- Sr3Ag7Sb4 [P42/mcm], (100) surface: an ML model of the study of adsorption in HSE06+D4 (starting from r2SCAN's structures) HSE06-D4 adsorption energy of OH -1.02 eV